ML estimates for materials that may not exist (not calculations):

ML-RPBE run on LaCoRhGa2 (space group P21/m), (20-1) surface finished: adsorption energy of OH calculated with the RPBE functional = -1.07 eV
an ML model of the study of adsorption in HSE06 (starting from r2SCAN's structures) run on La₂RhAgC(001) slab (space group No. 123) finished: HSE06 ΔE_ads(H) = -0.58 eV
ML-BEEF-vdW, on RPBE's structures run on Pr₂Ta₁₂Ge₇(110) slab (space group No. 217) finished: BEEF-vdW adsorption energy of OH = -2.21 eV
an ML model of the study of adsorption in HSE06+D4 (starting from r2SCAN's structures) run on YPd₂Ga(110) slab (space group No. 225) finished: HSE06-D4 E_ad of H = -0.62 eV
ML-RPBE run on Co₂Pt(301) slab (space group No. 139) finished: adsorption energy of atomic nitrogen at the GGA-RPBE level = 0.07 eV
ML-DFT (r2SCAN) run on Zn₈Ge(112) slab (space group No. 142) finished: ΔE_H₂O* (r2SCAN) = -0.25 eV
ML-DFT (r2SCAN) run on Li₂V₂In(0001) slab (space group No. 166) finished: ΔE_H₂O* (r2SCAN) = -0.62 eV
ML-RPBE run on Ca₂B₃(010) slab (space group No. 63) finished: adsorption energy of atomic oxygen at the GGA-RPBE level = -2.26 eV
ML-RPBE run on Ta₂Ni₃Ru₃(101) slab (space group No. 82) finished: adsorption energy of atomic hydrogen at the GGA-RPBE level = -0.70 eV
ML-RPBE run on SmPt₄As₂(211) slab (space group No. 136) finished: adsorption energy of CO calculated with the RPBE functional = -1.31 eV
an ML model of the study of adsorption in HSE06+D4 (starting from r2SCAN's structures) run on Gd₂RuMg(103) slab (space group No. 123) finished: HSE06-D4 E_ad of O = -2.84 eV
ML-RPBE run on GaAlAs2 (space group R3m), (01-12) surface finished: adsorption energy of atomic hydrogen at the GGA-RPBE level = 0.65 eV
ML-RPBE run on TaW₂GeSi₅(010) slab (space group No. 5) finished: adsorption energy of atomic hydrogen at the GGA-RPBE level = -0.27 eV
an ML model of the study of adsorption in HSE06+D4 (starting from r2SCAN's structures) run on SrIn₂ZrN₄(101̄0) slab (space group No. 156) finished: HSE06-D4 E_ad of O = 0.95 eV
ML-RPBE run on PtPd₂Rh₄(105) slab (space group No. 139) finished: adsorption energy of atomic hydrogen at the GGA-RPBE level = -0.44 eV
ML-RPBE run on Nb₁₀Ge₆C(0001) slab (space group No. 162) finished: adsorption energy of atomic oxygen at the GGA-RPBE level = -1.60 eV
ML-DFT (r2SCAN) run on Y2Ni17 (space group R-3m), (11-20) surface finished: r²SCAN adsorption energy of H = -0.91 eV
ML-RPBE run on AsIrZnAl(100) slab (space group No. 216) finished: adsorption energy of atomic hydrogen at the GGA-RPBE level = -0.19 eV
an ML model of the study of adsorption in HSE06 (starting from r2SCAN's structures) run on La₂AgTl(110) slab (space group No. 225) finished: HSE06 ΔE_ads(S) = -3.08 eV
an ML model of the study of adsorption in HSE06 (starting from r2SCAN's structures) run on Na₃P₄(101̄1) slab (space group No. 167) finished: CO adsorption energy (HSE06) = -0.27 eV
ML-DFT (r2SCAN) run on Ti₄N₃(110) slab (space group No. 221) finished: r²SCAN adsorption energy of O = -3.30 eV
ML-RPBE run on Cd3ZnTe4 (space group P3m1), (11-20) surface finished: adsorption energy of atomic oxygen at the GGA-RPBE level = 1.81 eV
ML-DFT (r2SCAN) run on Pd2Y5Sn4Sb4 (space group P-3m1), (01-13) surface finished: ΔE_H₂O* (r2SCAN) = -0.99 eV
an ML model of the study of adsorption in HSE06 (starting from r2SCAN's structures) run on TiTa₂Mn₃(210) slab (space group No. 123) finished: HSE06 ΔE_ads(H) = -1.16 eV